Compound, Symmetry, Theory, Elastic constant (C66) [GPa]
Ba2CuTi2O7, P1, ML-r2SCAN and HSE06, 72.8
DyPaNi2B8, Pmc21, ML-r2SCAN meta-GGA, 187.0
MnLaGaTe3, Cmcm, ML-r2SCAN meta-GGA, 13.0
Ca6Hf4SiGe3B14, I4mm, ML-r2SCAN meta-GGA, 114.2
SrCo2Ru6Au2, I4mm, ML-r2SCAN meta-GGA, 72.1
LaYb2Nb7Pd9Ru, P4/mmm, ML-r2SCAN meta-GGA, 44.0
BaCeAu4Ge4, P4/mmm, ML-r2SCAN meta-GGA, 22.3
SrPd6As2, P4/mmm, ML-r2SCAN meta-GGA, 24.2
HfZr2Ni3Sb2As2, Pmm2, ML-r2SCAN meta-GGA, 68.0
GaFe4B3Rh4, C2/m, ML-r2SCAN meta-GGA, 104.8
CaSr2PdF8, Cc, ML-r2SCAN+U, 29.5
Rh4Ir5Cu, P4/mmm, ML-r2SCAN meta-GGA, 165.0
LaBiS2Te, I4mm, ML-r2SCAN meta-GGA, 33.6
K4MgSi2Te6, C2, ML-r2SCAN meta-GGA, 13.4
Mn2Rh6Pt, C2/m, ML-r2SCAN meta-GGA, 141.2
Ce6Al9Si17Ir8, Cmme, ML-r2SCAN meta-GGA, 79.4
Y2BeSe, Cmcm, ML-r2SCAN meta-GGA, 45.2
Ag2HgSiSe4, I-4, ML-r2SCAN+rVV10 and r2SCAN, 18.5
BaScON, P4/nmm, ML-r2SCAN+U, 76.3
Ni6AgCd, P4/mmm, ML-r2SCAN meta-GGA, 94.5
Sr2CoTeO6, P-1, ML-r2SCAN+U and HSE06, 33.7
ordered Ta0.25Nb0.75Ti6In5, Cmmm, ML-r2SCAN meta-GGA, 56.4
chromium tetrafluoride (CrF4), Fdd2, ML-r2SCAN meta-GGA, 24.8
Sn2H3CPO3Br2, P-1, ML-r2SCAN+rVV10, 9.8
LaPdSn2, Cmcm, ML-r2SCAN meta-GGA, 33.0
SrRh2BP, I4mm, ML-r2SCAN meta-GGA, 124.6
K2LiCrO4, C2/m, ML-r2SCAN meta-GGA, 20.5
Si2TiAl, Pmmn, ML-r2SCAN meta-GGA, 113.7
ScNi6As2, P4/mmm, ML-r2SCAN meta-GGA, 47.2
Li3SbSe4, I-42m, ML-r2SCAN+rVV10, 14.7
SrMgCo2F8, Cmmm, ML-r2SCAN+U, 6.2
SrPdGe2, Cmcm, ML-r2SCAN meta-GGA, 29.8